formula & space group & theory & absorption of a small sphere in water (400 to 700 nm) [μm²/μm³] \\
\hline
ZnNi3As4 & I-42m, #121 & ML-r²SCAN & 17 \\